Estimated by a model fitted to DFT

ML-predicted r²SCAN+rVV10 predicts that P63/mmc Co(10-11) covered by I4/mmm WSi2(001) has a work of separation (WoS) of 4.5 J m-2.
ML-predicted r²SCAN+rVV10 predicts that P-3m1 Tm2O2S(0001) covered by P213 RhSi(111) (remark: this method failed a lab check: work of separation) has a work of separation (WoS) of 1.79 J m-2.
ML-predicted r²SCAN+rVV10 gives F-43m GaSb(100) covered by Pnma TiB(001) (remark: this method failed a lab check: work of separation) a work of separation (WoS) of 2.8 J m-2.
ML-predicted r²SCAN+rVV10 gives I41/amd Mo2N(101) covered by P21/m ZrTe3(10-1) a work of separation (WoS) of 2.56 J m-2.